Estimates, from a fitted model

Columns: ML-estimated incompressibility [GPa]; ML-estimated coefficient of thermal conductivity [W/(m K)]; ML-estimated shear modulus [GPa]; ML-estimated formation enthalpy [eV atom⁻¹]; ML-estimated highest optical mode frequency [cm⁻¹]
CrCa₃NaSi₂O₉ 110 2.04 53 -3.1 989
LaMn₀.₁Ga₀.₉O₃ 171 4.27 79 -3.0 704
LuSb12Ru4 103 2.15 52 -0.33 238
W₀.₂S₀.₈O₂ 16.3 2.67 11 -1.3 1245
Ti0.96B0.04Ni1.52Ga5 115 21.3 59 -0.42 324
Al₀.₈Co₅.₅₇As₀.₇₅W₀.₈₈ 214 6.6 90 -0.20 371
NaSbO₂ 35.7 2.82 20 -1.7 634
YbCO3F (space group P-62c) 102 3.38 50 -2.8 1431
Ta₂AsC 258 27.9 130 -0.69 619
Nd0.01Ho0.99Ni0.92Sb 99 2.76 59 -1.0 193
Sr2W2(IrO5)3 110 3.12 44 -1.8 833
MnBr 23.1 2.43 12 -0.8 216
B₀.₈Ga₀.₂ 162 39.2 120 0.00 1081
Cd₀.₄Mn₂O₇Tl₁.₆ 197 2.76 65 -1.5 704
Sn2TeSe 38.6 0.97 17 -0.36 118
orthorhombic CaAl₂Zn₁₀ (space group Cmcm, no. 63) 78 32.9 46 -0.19 313
monoclinic ZnGeO₃ (space group C2/c, no. 15) 101 6.2 53 -1.9 868
K₂N₃O₉ 17.5 1.48 7.5 -0.8 1517
SnGe₂ 64 11.6 36 0.02 267
Ti₂ZnCdO₆ 169 2.84 61 -2.6 739
ZrMg₂Li₄Si₃ 56 2.56 43 -0.38 429
ScNa₃O₃ 71 4.17 37 -2.4 584
Sn₀.₈Mn₀.₂ 58 11.1 31 -0.06 177
NaF2 31.0 2.58 13 -1.9 550